Estimates, from a fitted model

Columns: ML-estimated volume per atom [Å³]; ML-estimated bulk modulus [GPa]; ML-estimated shear modulus [GPa]; ML-estimated enthalpy of formation [eV atom⁻¹]
H2C6IF3 = 14.13 9.3 4.2 -0.36
F12O2P2STe4 = 18.41 13.4 7.0 -1.96
Rb3Bi7Se9.6S2.4 = 30.8 29.1 16 -0.58
B2 C1 Ce1 Co2 = 11.09 184 90 -0.53
Cd1 Ce2 S2 Se2 = 26.9 62 24 -1.90
TaAgP2H2CO8 (space group Pbca) = 12.78 36.4 20 -1.86
cubic Cu1 Rh1 Zn2 (space group Fm-3m) = 13.17 149 59 -0.34
Ag2 F2 H3 O1 = 11.44 31.1 8 -1.05
N6 V2 Y3 = 12.52 172 100 -1.54
Al5 Bi1 H6 O4 = 12.60 44.6 27 -1.49
Ga2Te4S11 = 26.0 20.2 12 -0.25
Na32Ca2MgV10O44 (space group C2/m) = 13.66 51 26 -2.35
H4BaC4SO4 = 11.71 22.9 11 -0.96
Ca3 Ga1 N3 = 16.21 92 51 -0.94
Mo1 N6 Ti3 = 10.89 194 90 -1.12
Na2 Se2 Ta1 = 23.1 38.0 21 -0.98
orthorhombic Fe0.95Ga0.05SiO3 (space group Pbca) = 11.05 105 52 -2.49
Hf0.95Ta0.05Ru = 16.82 207 110 -0.88
Al3 La3 O12 Se1 = 12.81 132 61 -3.17
Cl2 Cs1 Rb1 = 35.8 17.1 8 -2.27
monoclinic KC4Se2Cl11H2 (space group C2/c) = 22.2 9.0 4.0 -0.43
Nb0.85Ta0.15Te2 = 26.1 44.6 25 -0.49
Sn5 Tb3 Ti1 = 24.6 73 42 -0.72
Cl18 Cs2 Nb6 Pd1 = 24.2 26.6 14 -1.61
Cu1 N5 O10 = 13.44 13.9 9 -0.21
H6 Mg1 O6 Sr2 = 9.98 41.9 29 -1.97
Cd1 Cu1 F4 H8 O4 = 9.37 34.9 18 -1.44
Hg2 O16 Si7 = 12.85 108 46 -2.66
Li4K6B3Sb3O14 = 14.71 34.9 19 -2.13
F6 Li2 Si1 = 10.10 42.0 28 -3.43
CeP2Ir2 = 16.94 169 76 -1.10
Cl6 H1 Mo1 O3 V2 = 19.43 19.3 12 -1.58